* PbHfO3/KNbO3 heterostructure (substrate: SrZrO3(001)): an ML model of a dielectric-dependent hybrid with spin–orbit coupling (remark: this method failed a lab check) band offset VBM(PbHfO3) − VBM(KNbO3) 0.49 eV
* β-AlGaO3/β-Al0.25In0.25Ga1.5O3 heterostructure (substrate: β-Al0.5Ga1.5O3(001)): an ML model of a dielectric-dependent hybrid with spin–orbit coupling (remark: this method failed a lab check) band offset VBM(β-AlGaO3) − VBM(β-Al0.25In0.25Ga1.5O3) -0.16 eV
* β-Ga1.75In0.25O3/β-Sc0.25In0.25Ga1.5O3 heterostructure (substrate: β-Ga2O3(010)): an ML model of a dielectric-dependent hybrid with spin–orbit coupling (remark: this method failed a lab check) band offset VBM(β-In0.25Ga1.75O3) − VBM(β-Sc0.25In0.25Ga1.5O3) -0.03 eV
* β-In0.5Al0.5GaO3/β-Ga0.5Al1.5O3 heterostructure (substrate: β-Ga2O3(−201)): an ML model of a dielectric-dependent hybrid with spin–orbit coupling (remark: this method failed a lab check) band offset VBM(β-Al0.5In0.5GaO3) − VBM(β-Al1.5Ga0.5O3) 0.77 eV
* SrZr0.25Ge0.75O3/AgTaO3 on NaTa0.25Sb0.75O3(001): an ML model of a dielectric-dependent hybrid with spin–orbit coupling (remark: this method failed a lab check) band offset VBM(SrZr0.25Ge0.75O3) − VBM(AgTaO3) -0.82 eV
* β-Al1.5In0.25Ga0.25O3/β-AlGa0.75In0.25O3 heterostructure (substrate: β-Ga2O3(001)): an ML model of a dielectric-dependent hybrid with spin–orbit coupling (remark: this method failed a lab check) band offset VBM(β-Al1.5In0.25Ga0.25O3) − VBM(β-AlIn0.25Ga0.75O3) -0.15 eV
* β-Al0.25In0.5Ga1.25O3/β-Ga1.25Al0.75O3 heterostructure (substrate: β-AlIn0.25Ga0.75O3(−201)): an ML model of a dielectric-dependent hybrid with spin–orbit coupling (remark: this method failed a lab check) band offset VBM(β-Al0.25In0.5Ga1.25O3) − VBM(β-Al0.75Ga1.25O3) 0.50 eV
* BaGe0.75Zr0.25O3/NaSbO3 heterostructure (substrate: SrTiO3(001)): an ML model of a dielectric-dependent hybrid with spin–orbit coupling (remark: this method failed a lab check) band offset VBM(BaZr0.25Ge0.75O3) − VBM(NaSbO3) 0.82 eV